ML estimates for real and hypothetical materials (not first-principles results):

Calculations on ZrBa₄S₆ (R3̄c) with ML-r²SCAN+rVV10 yield a highest phonon frequency of 326 cm-1.